## hexagonal Ba₂AuZnGe₂ (#187)
ML-r²SCAN results
estimated band-gap energy: 0.00 eV

## non-crystalline Si₁₉.₈Ta₁₀.₂Sc₁.₉O₆₈.₁
ML-r²SCAN results
remark: a learned potential made the glass
per-atom formation energy: -2.96 eV per atom

## Ba0.5Pb0.5HfO3/BiAl0.5Lu0.5O3 on BiScO3(001)
an ML model of a dielectric-dependent hybrid with spin–orbit coupling results
remark: this method failed a lab check
Ec(second layer) - Ec(first layer): -0.65 eV

## In0.1875Ga0.8125N/In0.0625Al0.1875Ga0.75N on GaN(0001)
ML-HSE06 with spin–orbit coupling results
remark: this method failed a lab check
Ec(second layer) - Ec(first layer): 0.56 eV

## MnPt(001) [P4/mmm] contact to BAs(111)A [F4̄3m], lattice match 4
ML-r2SCAN+rVV10 with HSE06 band edges results
remark: this method failed a lab check
Schottky barrier Φn: 1.28 eV

## tetragonal LuVBiPO₈ (#119)
ML-r²SCAN results
valence-band hole effective mass: 1.62 m_0

## monoclinic Mn₃O₄ (#14)
ML-r²SCAN results
estimated band-gap energy: 0.84 eV

## CdS(0001)–PdCu₃ interface
ML-r²SCAN results
specific interfacial energy: 0.78 J/m^2

## non-crystalline Ge₂₇.₃Zn₉.₁O₆₃.₆
ML-r2SCAN+rVV10 results
remark: a learned potential made the glass
Young's modulus E: 59 GPa

## orthorhombic Ac₃BSe₆(2 0 1) slab (#36)
ML-r2SCAN+rVV10 results
valence band maximum below the vacuum level: 4.77 eV

## Ag24VP7Se32 (Cm)
ML-r2SCANh results
estimated band-gap energy: 1.36 eV

## non-crystalline Si₁₉.₉Al₁₉.₉O₄₀.₉N₁₉.₂
ML-r²SCAN results
remark: a learned potential made the glass
per-atom formation energy: -2.34 eV per atom

## Sr2Ru5Ga3 (Ibam)
ML-r²SCAN results
formation energy: -0.19 eV per atom

## trigonal BaYPd₂Ga₂ (#164)
ML-r²SCAN results
incompressibility: 66 GPa

## spinel Y₂MgSe₄
ML-HSE06 results
high-frequency dielectric constant: 5.46

## monoclinic Ca₇Sn₁₆TcS₃₂ (#8)
ML-r²SCAN results
formation energy: -0.91 eV per atom